Learned estimates of DFT results (not simulated directly).

We ran ML-DFT (r2SCAN) on the (112) surface of SrRu(BO3)2 [P4/mmm] and found that its ionization potential is 5.11 eV.

When K6Be8O11 (10-1) [P-1, no. 2] is calculated with ML-DFT (r2SCAN), the ionization potential is 3.03 eV.

When the (10-10) surface of SrO [P63mc] is calculated with ML-DFT (r2SCAN), the ionization potential is 3.23 eV.

We ran ML-DFT (r2SCAN) on Cs2Ge2S3 (0001) [R-3m, no. 166] and found that its ionization potential is 2.89 eV.

When silver(I) bromide (111) [Fm-3m, no. 225] is calculated with ML-r2SCAN+rVV10, the ionization potential is 6.21 eV.

When C5H8LiNO4 (100) [P1, no. 1] is calculated with ML-r2SCAN+rVV10, the ionization potential is 5.95 eV.

We ran ML-r2SCAN+rVV10 on Al2HfSnO6 (100) [Fdd2, no. 43] and found that its ionization potential is 5.88 eV.

We ran ML-DFT (r2SCAN) on SrNbSe2N (010) [Pnma, no. 62] and found that its ionization potential is 5.27 eV.